# Neural-network predictions for possibly hypothetical materials (not calculations)

Ca2Pt2In3As (Cm, No. 8) by ML-r2SCAN → smallest eigenvalue of the unscreened plasma frequency tensor 3.32 eV
V2W6Al (C2/m) by ML-r2SCAN → smallest eigenvalue of the unscreened plasma frequency tensor 2.82 eV
TaRh3Ag2 (Cmmm, No. 65) by ML-r2SCAN → smallest eigenvalue of the unscreened plasma frequency tensor 3.37 eV
Ta6TiO12 (R-3, No. 148) by ML-r2SCAN → smallest eigenvalue of the unscreened plasma frequency tensor 0.72 eV